Machine-learning estimates, not calculations

crystal  functional  remark  W_sep [J m-2]
TiO(20-1) (C2/m) on ZnTe(100) (F-43m)  ML-r2SCAN+rVV10  this method failed a lab check: work of separation  1.26